Machine-learning estimates, not calculations

According to ML-predicted r²SCAN+rVV10, Cr₃C₂(100) deposited on Nb₂GaC(0001) has a W_sep of 5.14 J/m².